Estimates from a network trained on simulations for materials that may not exist (not calculations):

InNbO4 (space group P-1), neutral Nb vacancy, Nb-rich | ML-r2SCAN | defect formation energy: 14.65 eV
MnB₄ (space group Pnnm), neutral boron vacancy defect (Vac_B), at the B-rich extreme | ML-r2SCAN | defect formation energy: 1.39 eV
Y₂AgCuO₄ (space group P2/c), neutral oxygen vacancy defect (Vac_O), at the O-rich extreme | ML-HSE06 | defect formation energy: 4.43 eV
CsZr₆BCl₁₂ (space group R-3), neutral chlorine vacancy defect (Vac_Cl), at the Cl-rich extreme | ML-r2SCAN+rVV10 | defect formation energy: 4.46 eV
CsNiO (space group I4/mmm), neutral oxygen vacancy defect (Vac_O), at the O-rich extreme | ML-r2SCAN | defect formation energy: 4.68 eV
HfRh6Sn5 (space group Cmmm), neutral Hf vacancy, Hf-rich | ML-r2SCAN | defect formation energy: 1.82 eV
KNaZrS₃ (space group C2/c), neutral sodium vacancy defect (Vac_Na), at the Na-rich extreme | ML-r2SCAN+rVV10 | defect formation energy: 3.81 eV
Zr2LaN (space group P63/mmc), neutral N vacancy, N-rich | ML-r2SCAN | defect formation energy: 4.34 eV
CaRuAl₄As₂ (space group R-3m), neutral ruthenium vacancy defect (Vac_Ru), at the Ru-rich extreme | ML-r2SCAN | defect formation energy: 3.18 eV
RhPt₂SnIn₂ (space group P-3m1), neutral platinum vacancy defect (Vac_Pt), at the Pt-rich extreme | ML-r2SCAN+rVV10 | defect formation energy: 0.62 eV
Ba₂Pa₂Co₃O₁₁ (space group C2/c), neutral oxygen vacancy defect (Vac_O), at the O-rich extreme | ML-r2SCAN+U | defect formation energy: 2.20 eV
HgBeTe2 (space group P-4m2), neutral Hg vacancy, Hg-rich | ML-r2SCAN+rVV10 | defect formation energy: 1.11 eV
K₄SnHgO₆ (space group Pna2₁), neutral oxygen vacancy defect (Vac_O), at the O-rich extreme | ML-r2SCAN+rVV10 | defect formation energy: 0.70 eV
ScNi₃₁ (space group I4/mmm), neutral nickel vacancy defect (Vac_Ni), at the Ni-rich extreme | ML-r2SCAN | defect formation energy: 1.05 eV
Mg₆Si₂N (space group Fm-3m), neutral nitrogen vacancy defect (Vac_N), at the N-rich extreme | ML-LDA | defect formation energy: 3.21 eV
Sc₂In₂Te (space group R-3m), neutral indium vacancy defect (Vac_In), at the In-rich extreme | ML-r2SCAN | defect formation energy: 1.30 eV
CuNbS₃ (space group Pnma), neutral copper vacancy defect (Vac_Cu), at the Cu-rich extreme | ML-r2SCAN+rVV10 | defect formation energy: 1.52 eV
Ba₄Mn₃HfO₁₂ (space group R-3m), neutral oxygen vacancy defect (Vac_O), at the O-rich extreme | ML-r2SCAN | defect formation energy: 3.51 eV
Sc₃AgN (space group Cmcm), neutral nitrogen vacancy defect (Vac_N), at the N-rich extreme | ML-r2SCAN | defect formation energy: 4.57 eV
YIrSi₃ (space group I4mm), neutral silicon vacancy defect (Vac_Si), at the Si-rich extreme | ML-r2SCAN | defect formation energy: 1.24 eV
TiNi₂Si₂ (space group Cmcm), neutral silicon vacancy defect (Vac_Si), at the Si-rich extreme | ML-r2SCAN | defect formation energy: 2.05 eV
K2B4O5(OH)4·H2O (space group P-1), neutral K vacancy, K-rich | ML-r2SCAN | defect formation energy: 5.82 eV
CaPd₂Al (space group Fm-3m), neutral palladium vacancy defect (Vac_Pd), at the Pd-rich extreme | ML-r2SCAN | defect formation energy: 0.72 eV
TlBi₄Ga₆AlS₁₈ (space group Pm), neutral sulfur vacancy defect (Vac_S), at the S-rich extreme | ML-HSE06+D3 | defect formation energy: 0.76 eV